Throughout this document, values are a machine-learned model's estimates of what the named functional would produce, not calculations or measurements. Some random noise has been added.

For the binding energy of the added interstitial of Ge (Fd-3m) containing interstitial Ru attached to a vacancy whose nearest neighbours include three In (remark: all defects neutral), estimated HSE06 yields about 2.00 eV.
The energy of segregation (dopant at the optimal interface site minus dopant in the semiconductor) for substitutional P on the Si site at the interface of ScSi (CrB type) on Si(111) (remark: an idealized interface), according to estimated r2SCAN, is about -1.2 eV.
For reference, the estimated HSE06 binding energy (drop in energy from two distant neutral defects to one neutral pair) for Zr on the Mg sublattice as a nearest neighbour of Ba at a site normally held by Mg in MgO is 0.77 eV.
Modelling W at a site normally held by Ga immediately neighbouring Al at a site normally held by Ga in β-Ga2O3 with estimated HSE06, one finds that the defect binding energy (pair and separate parts all uncharged, positive means bound) is 0.39 eV.
For the Na_i defect held at a complex of one vacancy and three Si on adjoining lattice sites in Ge (remark: all defects neutral), estimated HSE06 gives the binding energy of the added interstitial as about 1.5 eV.
As for a layer of Rh(001) on a substrate of zircon-type ScPO4(100) with 11.4 atoms of Cl per square nanometre sandwiched between them (remark: not checked against measurements), the work of separation (relaxed separated slabs minus the joined interface, per unit area, with the impurity on its preferred side) with estimated r2SCAN comes out at about 0.1 J/m².
Question: For an interstitial Li atom as a nearest neighbour of interstitial Hf in zinc-blende CdTe, what is the association energy (energy released on pairing, with all species neutral) in estimated HSE06? Answer: about 0.9 eV.
For H substituting for Se directly beside one O atom in place of a host Se atom in ZnSe, the defect-pair binding energy (all species neutral, positive for attraction) expected from estimated HSE06 is about 0.19 eV.
According to estimated HSE06, the pair stabilization energy (energy saved by combining two neutral defects into a neutral complex) for a single Be atom replacing Si paired with the Ba-on-Si substitution at nearest-neighbour distance in HfSiO4 equals 1.9 eV.
Within the estimated r2SCAN approximation, the best-site segregation energy (interface minus semiconductor interior) for a single Ta interstitial at the buried interface of Zr5Ge3 (Mn5Si3 type)-covered Si(001) (remark: an idealized interface) takes the value -2.9 eV.
